# Output of a DFT surrogate for materials that may not exist (not calculations)

Compound & Symmetry & Case & Functional & Remark & Result \\
\hline
Cs2CaS2 & Ibam, #72 & - & ML-HSE06 hybrid DFT & - & predicted band gap 3.70 eV \\
Ca4RhTaO8 & Cmmm & O vacancy & ML-r2SCAN with HSE06 band edges & further charges may be stable & (+/0) CTL above the VBM 1.66 eV \\
La5Ga2 & Ibam, #72 & - & ML-r2SCAN meta-GGA & - & predicted band gap 0.00 eV \\
ErZn12–ZnO (0001) interface & - & - & ML-r2SCAN meta-GGA & - & interfacial energy per unit area (γ_int) -0.38 J/m2 \\
magnesium silicon oxide glass (Mg0.76Si0.24O1.24) & - & - & an ML model of a learned potential & - & volumetric mass density 2.85 g/cm3 \\
SiMgON glass (29.8 at.% Si, 8.4 at.% Mg, 49.4 at.% O and 12.4 at.% N) & - & - & ML-r2SCAN meta-GGA & a learned potential made the glass & DC dielectric constant 6.16 \\
AlSi3N5 & Pna2_1, #33 & - & ML-HSE06 hybrid DFT & - & optical permittivity ε_opt 3.92 \\
tantalum titanium niobium oxide glass (Ti/(Ta+Ti+Nb) = 0.27, Nb/(Ta+Ti+Nb) = 0.08) & - & - & ML-r2SCAN meta-GGA & a learned potential made the glass & DC dielectric constant 21.8 \\